Surrogate-model predictions

P6/mmm HfB2(11-20) on P-3m1 SrMg2N2(10-11) by ML-r²SCAN+rVV10 (remark: this method failed a lab check: work of separation) => work of separation 2.04 J/m²
Pm-3m RuAl(110) on top of P-4m2 CdZnTe2(100) [zincblende (110)] by ML-r²SCAN+rVV10 (remark: this method failed a lab check: work of separation) => work of separation 1.6 J/m²